Machine-learning estimates, not calculations

| compound | symmetry | case | functional | remark | result |
|---|---|---|---|---|---|
| wurtzite AlN | P63mc | Hf on Al's site next to interstitial Li | ML-HSE06 | shallow levels aren't counted | transition level ε(-1/0) measured from the VBM 5.23 eV |
| baddeleyite-type HfO2 | - | Be_Hf-Si_Hf | surrogate HSE06 | shallow levels aren't counted | transition level ε(-4/-3) measured from the VBM 5.43 eV |
| alpha-quartz GeO2 | - | F_O-Mo_Ge | surrogate HSE06 | shallow levels aren't counted | transition level ε(+1/+2) measured from the VBM 2.03 eV |
| diamond cubic Si | - | Ag_Si-Pt_Si | ML-HSE06 | shallow levels aren't counted | transition level ε(-1/0) measured from the VBM 0.62 eV |
| beta-Si3N4 | - | Ta_Si-V_Si | surrogate HSE06 | shallow levels aren't counted | transition level ε(-2/-1) measured from the VBM 2.63 eV |
| bixbyite In2O3 | Ia-3 | Ga on In's site next to La on In's site | estimated HSE06 | shallow levels aren't counted | transition level ε(0/+1) measured from the VBM 0.6 eV |
| α-SnO | P4/nmm | F_O-Mn_i | ML-predicted HSE06 | shallow levels aren't counted | transition level ε(+2/+3) measured from the VBM 0.13 eV |
| zinc-blende GaAs | F-43m | Li_Ga-Re_Ga | ML-HSE06 | shallow levels aren't counted | transition level ε(-1/0) measured from the VBM 0.76 eV |
| 4H-SiC | - | Ga_C-Sc_Si | ML-HSE06 | shallow levels aren't counted | transition level ε(-2/-1) measured from the VBM 2.27 eV |
| anatase TiO2 | I41/amd | Fe_i-Li_i | ML-estimated HSE06 | shallow levels aren't counted | transition level ε(+2/+3) measured from the VBM 2.29 eV |
| ZrSiO4 | I41/amd | Ag on Si's site next to Cu on Zr's site | ML-estimated HSE06 | shallow levels aren't counted | transition level ε(-5/-4) measured from the VBM 3.58 eV |
| HfSiO4 | I41/amd | interstitial Cu next to interstitial K | ML-predicted HSE06 | shallow levels aren't counted | transition level ε(-3/-2) measured from the VBM 6.93 eV |